ML-DFT (r2SCAN) gives Ca2RuPt4B4 (space group Fmmm) a Drude plasma energy ħΩ_p of 2.73 eV.

ML-r²SCAN+rVV10 with HSE06 band edges predicts that Ru(0001) on GaN(11−20) (wurtzite structure) has a Schottky barrier Φ_n of 1.34 eV.

ML-r²SCAN+rVV10 predicts that ScPoI (space group Pmmn) has an average electron effective mass of 0.90 m0.

ML-HSE06 with spin–orbit coupling predicts that the junction between InGaAs (In content 12.5%) and In0.25Al0.75As0.3125P0.6875, pseudomorphic on GaAs(110) (remark: this method failed a lab check) has a VBM of In0.125Ga0.875As relative to In0.25Al0.75As0.3125P0.6875 of 0.77 eV.

ML-hybrid DFT (HSE06) predicts that Si at the B position in boron arsenide (space group F-43m) (remark: further charges may be stable) has a (+/0) CTL above the VBM of 1.80 eV.

ML-BEEF-vdW, on RPBE's structures predicts that the (10-11) surface plane of Ca2Rh3Zn (space group R-3m) has a CO adsorption energy (BEEF-vdW) of -2.63 eV.

ML-r²SCAN+rVV10 predicts that a neutral C vacancy in CaAsC (space group Pbcm) (C-rich) has an energy of formation of 1.36 eV.

ML-DFT (r2SCAN) predicts that a-Si-Al-Nb-O (cation ratio Si:Al:Nb = 49:32:19) (remark: a learned potential made the glass) has a predicted E_g (with band tails) of 3.33 eV.